Estimated by a model fitted to DFT

Task: estimate the ML-estimated r2SCAN+rVV10 result for the B2 TbMg(110)/hexagonal Li₃P(0001) interface (remark: this method failed a lab check: work of separation).
Answer: work of separation 0.86 J m⁻²

Task: estimate the ML-estimated r2SCAN+rVV10 result for Pm-3m ZrRh3(100) on Pbam Ru5Si3(110).
Answer: work of separation 4.43 J m⁻²

Task: estimate the ML-estimated r2SCAN+rVV10 result for Fd-3m Ge(110) on I4/mmm SnF4(001).
Answer: work of separation 0.47 J m⁻²

Q: What does ML-estimated r2SCAN+rVV10 give for the cubic ScPtSb(100)/rhombohedral CuInO₂(011̄2) interface?
A: The work of separation is 1.47 J m⁻².

Task: estimate the ML-estimated r2SCAN+rVV10 result for Fm-3m DyH2(110) on P4/nmm TaMoN(001).
Answer: work of separation 1.69 J m⁻²

Q: What does ML-estimated r2SCAN+rVV10 give for the tetragonal Co₂B(110)/tetragonal K₂PdCl₄(100) interface (remark: this method failed a lab check: work of separation)?
A: The work of separation is 1.08 J m⁻².

Q: What does ML-estimated r2SCAN+rVV10 give for F-43m GaAs(110) on F-43m BP(110)?
A: The work of separation is 1.53 J m⁻².

Q: What does ML-estimated r2SCAN+rVV10 give for P6/mmm LaCu2(10-11) on P6/mmm TaB2(10-12)?
A: The work of separation is 3.03 J m⁻².

Task: estimate the ML-estimated r2SCAN+rVV10 result for Cu(111) deposited on orthorhombic perovskite-type LaGaO₃(010) (remark: this method failed a lab check: a work of adhesion's change between two substrates).
Answer: work of separation 1.96 J m⁻²

Q: What does ML-estimated r2SCAN+rVV10 give for the cubic LaZn(111)/hexagonal BN(0001) interface (remark: this method failed a lab check: work of separation)?
A: The work of separation is 0.37 J m⁻².

Task: estimate the ML-estimated r2SCAN+rVV10 result for W(110) deposited on fluorite-type NiSi₂(110) (remark: this method has passed no lab check, and failed one on pairs that react).
Answer: work of separation 4.43 J m⁻²

Task: estimate the ML-estimated r2SCAN+rVV10 result for Cu(001) deposited on FeB-type TiSi(210) (remark: this method has passed no lab check, and failed one on pairs that react).
Answer: work of separation 3.18 J m⁻²

Task: estimate the ML-estimated r2SCAN+rVV10 result for the cubic TiN(100)/cubic K₂O(111) interface (remark: this method failed a lab check: work of separation).
Answer: work of separation 0.33 J m⁻²

Q: What does ML-estimated r2SCAN+rVV10 give for the trigonal MgI₂(0001)/zinc-blende AlSb(111)A interface?
A: The work of separation is 0.24 J m⁻².

Task: estimate the ML-estimated r2SCAN+rVV10 result for the cubic Fe₄N(111)/tetragonal Pt₃Ge(101) interface.
Answer: work of separation 4.36 J m⁻²

Task: estimate the ML-estimated r2SCAN+rVV10 result for the orthorhombic BaPd(010)/cubic Mg₂Sn(110) interface (remark: this method failed a lab check: work of separation).
Answer: work of separation 0.9 J m⁻²

Task: estimate the ML-estimated r2SCAN+rVV10 result for the bcc Ta(110)/anti-PbCl2-type Cs₂S(100) interface (remark: this method failed a lab check: work of separation).
Answer: work of separation 0.43 J m⁻²

Task: estimate the ML-estimated r2SCAN+rVV10 result for Au(111) deposited on M′-fergusonite-type YTaO₄(010) (remark: this method failed a lab check: a work of adhesion's change between two substrates).
Answer: work of separation 0.53 J m⁻²

Task: estimate the ML-estimated r2SCAN+rVV10 result for the cubic LaPb₃(110)/tetragonal Sr₂ZnN₂(110) interface (remark: this method failed a lab check: work of separation).
Answer: work of separation 1.12 J m⁻²

Q: What does ML-estimated r2SCAN+rVV10 give for the monoclinic Sr₂Ru₃O₁₀(100)/cubic PbTiO₃(110) interface (remark: this method failed a lab check: work of separation)?
A: The work of separation is 1.08 J m⁻².

Q: What does ML-estimated r2SCAN+rVV10 give for the orthorhombic TiSi(001)/trigonal HfS₂(0001) interface (remark: this method failed a lab check: work of separation)?
A: The work of separation is 0.92 J m⁻².

Task: estimate the ML-estimated r2SCAN+rVV10 result for the cubic NbO(100)/cubic Nb₃Sn(100) interface.
Answer: work of separation 3.49 J m⁻²

Q: What does ML-estimated r2SCAN+rVV10 give for Cd(0001) on ScN(001) (rock salt structure) (remark: this method failed its lab check)?
A: The work of separation is 0.74 J m⁻².

Task: estimate the ML-estimated r2SCAN+rVV10 result for Pb(111) deposited on Mn5Si3-type Ti₅Si₃(101̄0) (remark: this method has passed no lab check, and failed one on pairs that react).
Answer: work of separation 1.58 J m⁻²

Q: What does ML-estimated r2SCAN+rVV10 give for the hexagonal SrAg₅(0001)/cubic Fe(110) interface?
A: The work of separation is 2.53 J m⁻².

Q: What does ML-estimated r2SCAN+rVV10 give for the cubic SrHg(100)/cubic Ir(100) interface?
A: The work of separation is 3.41 J m⁻².

Q: What does ML-estimated r2SCAN+rVV10 give for the tetragonal PdHg(101)/orthorhombic Sr₂Sn(001) interface (remark: this method failed a lab check: work of separation)?
A: The work of separation is 1.45 J m⁻².

Task: estimate the ML-estimated r2SCAN+rVV10 result for P42/mnm MoO2(100) on Cmc21 SrBi2Ta2O9(100) (remark: this method failed a lab check: work of separation).
Answer: work of separation 1.3 J m⁻²

Task: estimate the ML-estimated r2SCAN+rVV10 result for the orthorhombic ZrPtGe(100)/hexagonal NiSb(101̄0) interface.
Answer: work of separation 3.19 J m⁻²

Q: What does ML-estimated r2SCAN+rVV10 give for the cubic Co₂MnSi(110)/hexagonal YGa₂(101̄1) interface?
A: The work of separation is 2.81 J m⁻².

Task: estimate the ML-estimated r2SCAN+rVV10 result for Li(110) on LaScO3(001) (orthorhombic perovskite structure) (remark: this method failed a lab check: a work of adhesion's change between two substrates).
Answer: work of separation 1.14 J m⁻²

Task: estimate the ML-estimated r2SCAN+rVV10 result for Fm-3m Co2MnSn(100) on Pm-3m PdCu3(110).
Answer: work of separation 3.77 J m⁻²